Machine-learning estimates, not calculations

ML-predicted r2SCAN+rVV10 run on Zr₃Al₃C₅(0001) on top of TiNiSn(110) (remark: this method failed a lab check: work of separation) finished: interface separation energy = 2.78 J/m^2
ML-predicted r2SCAN+rVV10 run on TiGe₂(111) on top of Sc₂C(0001) finished: interface separation energy = 2.88 J/m^2
ML-predicted r2SCAN+rVV10 run on tetragonal YSi₂(103) on top of Al(110) finished: interface separation energy = 1.45 J/m^2
ML-predicted r2SCAN+rVV10 run on Fe(100) on top of Cu₃NbS₄(100) (remark: this method failed a lab check: work of separation) finished: interface separation energy = 1.88 J/m^2
ML-predicted r2SCAN+rVV10 run on InGaAs₂(112) [zincblende (110)] on top of Cu₂ZnSiTe₄(110) finished: interface separation energy = 0.74 J/m^2
ML-predicted r2SCAN+rVV10 run on P63/mmc AuSn(10-10) on P63/mmc C(0001) finished: interface separation energy = 0.33 J/m^2
ML-predicted r2SCAN+rVV10 run on Mo₃B₂(100) on top of ZnSnSb₂(100) (remark: this method failed a lab check: work of separation) finished: interface separation energy = 2.68 J/m^2
ML-predicted r2SCAN+rVV10 run on body-centered cubic W(110) on top of InNbO₄(010) (remark: this method failed a lab check: work of separation) finished: interface separation energy = 2.13 J/m^2
ML-predicted r2SCAN+rVV10 run on ZrIr₃(111) on top of YB₂(101̄1) finished: interface separation energy = 3.9 J/m^2
ML-predicted r2SCAN+rVV10 run on P63/mmc Ti(10-10) on Pnma Co2Si(001) finished: interface separation energy = 4.96 J/m^2
ML-predicted r2SCAN+rVV10 run on Cr₅B₃(001) on top of ZnGeN₂(010) (remark: this method failed a lab check: work of separation) finished: interface separation energy = 4.46 J/m^2
ML-predicted r2SCAN+rVV10 run on P4/mmm FePt(100) on P63/mmc CuS(0001) finished: interface separation energy = 3.18 J/m^2
ML-predicted r2SCAN+rVV10 run on P63/mcm Zr5Si3(10-10) on Fd-3m LaRh2(100) finished: interface separation energy = 3.71 J/m^2
ML-predicted r2SCAN+rVV10 run on K₂PdCl₆(111) on top of Mg₂PN₃(100) finished: interface separation energy = 0.78 J/m^2
ML-predicted r2SCAN+rVV10 run on PaAs(100) on top of Pd₃Sn(111) finished: interface separation energy = 2.43 J/m^2
ML-predicted r2SCAN+rVV10 run on Fm-3m Co2FeAl(111) on Fd-3m LaRh2(111) finished: interface separation energy = 3.07 J/m^2
ML-predicted r2SCAN+rVV10 run on CuTe(001) on top of YB₂(112̄0) finished: interface separation energy = 1.15 J/m^2
ML-predicted r2SCAN+rVV10 run on InBO₃(101̄1) on top of CuBS₂(101) finished: interface separation energy = 1.24 J/m^2
ML-predicted r2SCAN+rVV10 run on TaSe₃(001) on top of ZrS₃(001) (remark: this method failed a lab check: work of separation) finished: interface separation energy = 0.25 J/m^2
ML-predicted r2SCAN+rVV10 run on Pm-3m LaPb3(111) on Fd-3m LiGa(111) finished: interface separation energy = 0.89 J/m^2
ML-predicted r2SCAN+rVV10 run on P63/mmc CuS(0001) on Fd-3m Si(100) (remark: this method failed a lab check: work of separation) finished: interface separation energy = 1.88 J/m^2
ML-predicted r2SCAN+rVV10 run on I4/mmm ZrH2(101) on Cmcm YGe(010) finished: interface separation energy = 2 J/m^2
ML-predicted r2SCAN+rVV10 run on ZrOS(110) on top of rhombohedral BaTiO₃(112̄0) finished: interface separation energy = 1.49 J/m^2
ML-predicted r2SCAN+rVV10 run on Zr₃Al₃C₅(0001) on top of LaRh(111) finished: interface separation energy = 2.43 J/m^2
ML-predicted r2SCAN+rVV10 run on SrTl(111) on top of NiAl(110) finished: interface separation energy = 1.73 J/m^2
ML-predicted r2SCAN+rVV10 run on corundum-type Al₂O₃(0001)–Sr(001) interface (remark: this method failed a lab check: a work of adhesion's change between two substrates) finished: work of interfacial separation per unit area = 1.66 J/m^2
ML-predicted r2SCAN+rVV10 run on Nd(0001) on top of Nb₂B₃(010) finished: interface separation energy = 3.04 J/m^2
ML-predicted r2SCAN+rVV10 run on tetragonal MoO₂(100) on top of PtF₄(100) (remark: this method failed a lab check: work of separation) finished: interface separation energy = 2.03 J/m^2
ML-predicted r2SCAN+rVV10 run on PrHg(100) on top of PtS(101) (remark: this method failed a lab check: work of separation) finished: interface separation energy = 3.02 J/m^2
ML-predicted r2SCAN+rVV10 run on tetragonal YSi₂(001) on top of TiSb₂(110) finished: interface separation energy = 1.86 J/m^2
ML-predicted r2SCAN+rVV10 run on Li(110) on top of Ni₂Si(100) finished: interface separation energy = 2.31 J/m^2
ML-predicted r2SCAN+rVV10 run on In(001) on top of SiTe₂(011̄1) finished: interface separation energy = 0.68 J/m^2